Rough figures, taken from calculations and perturbed at random.

Approximate r²SCAN+rVV10 with HSE06 band edges puts the conduction band step from the bottom layer to the top layer for SnS2 on MoO3 at 1.2 eV.
The entry for an YOI/PbFI van der Waals heterostructure records the approximate r²SCAN+rVV10 with HSE06 band edges conduction band step from the bottom layer to the top layer as about 1.50 eV.
Result for an arsenene/MoSi2N4 van der Waals heterostructure, approximate r²SCAN+rVV10 with HSE06 band edges level, conduction band step from the bottom layer to the top layer: about 0.01 eV.
The approximate r²SCAN+rVV10 with HSE06 band edges number for the conduction band step from the bottom layer to the top layer of a MgI2/Mo0.5W0.5Se2 van der Waals heterostructure is about 0.89 eV.
Modelling a WSeS/PtS2 van der Waals heterostructure with approximate r²SCAN+rVV10 with HSE06 band edges, one finds that the conduction band step from the bottom layer to the top layer is -0.20 eV.
In the approximate r²SCAN+rVV10 with HSE06 band edges description of an In2Se3-oct/TeO2 van der Waals heterostructure, the conduction band step from the bottom layer to the top layer is -2.61 eV.
With exchange and correlation described by approximate r²SCAN+rVV10 with HSE06 band edges, the conduction band step from the bottom layer to the top layer for a Mo0.5W0.5S2/ZrSe2 van der Waals heterostructure is about 0.6 eV.
When MoSeTe on MoTeS (remark: unreliable, as it has next to no gap) is treated with approximate r²SCAN+rVV10 with HSE06 band edges, the conduction band step from the bottom layer to the top layer is about 1.26 eV.
As for a CdCl2/MoSTe van der Waals heterostructure, the conduction band step from the bottom layer to the top layer with approximate r²SCAN+rVV10 with HSE06 band edges comes out at about 0.3 eV.
As for a LaOBr/YOBr van der Waals heterostructure, the conduction band step from the bottom layer to the top layer with approximate r²SCAN+rVV10 with HSE06 band edges comes out at -0.30 eV.
